ML estimates (not calculations).

NaBr·H2O in #63 was studied in ML-r2SCAN, where its hole effective mass mh* equals 2.23 m₀.

Within ML-r2SCAN+rVV10, Al3In3Bi2Te12 in #62 is found to have a hole effective mass mh* of 1.25 m₀.

Rb3La2ScO6 in C2/m was studied in ML-r2SCAN, where its hole effective mass mh* equals 2.98 m₀.

CoSiF6·6H2O in #14 was studied in ML-r2SCAN+rVV10, where its hole effective mass mh* equals 35 m₀.

NaCu2VS4 in #111 was studied in ML-r2SCAN+rVV10, where its hole effective mass mh* equals 1.21 m₀.

Within ML-r2SCAN, Ra2PaYO6 in #148 is found to have a hole effective mass mh* of 1.80 m₀.

Within ML-r2SCAN, yttrium oxyselenide in #8 is found to have a hole effective mass mh* of 0.91 m₀.

Within ML-r2SCAN+rVV10, Cs6SbTe5O11F7 in P1 is found to have a hole effective mass mh* of 9.7 m₀.

Within ML-r2SCAN+U, BiCoMn2O6 in #187 is found to have a hole effective mass mh* of 1.94 m₀.

CrSnF7 in #20 was studied in ML-r2SCAN+U, where its hole effective mass mh* equals 23.8 m₀.

Within ML-r2SCAN, Sn2SiO6 in #72 is found to have a hole effective mass mh* of 4.2 m₀.

K4GeSb2Te in I-42m was studied in ML-r2SCAN+rVV10, without spin-orbit coupling, averaged at 300 K, over all directions, where its avg. mh* equals 1.07 m₀.

Within ML-r2SCAN+rVV10, Cs2MgI2ClF in #122 is found to have a hole effective mass mh* of 2.56 m₀.

Within ML-HSE06 with spin-orbit coupling where it matters, averaged at 300 K, over all directions, Li7Zn7SbAs8 in #129 is found to have a ⟨mh*⟩ (HSE06) of 0.36 m₀.

Within ML-r2SCAN, potassium silver nitrate in #14 is found to have a hole effective mass mh* of 10.5 m₀.

Tl4GeS4 in #9 was studied in ML-r2SCAN+rVV10, where its hole effective mass mh* equals 1.49 m₀.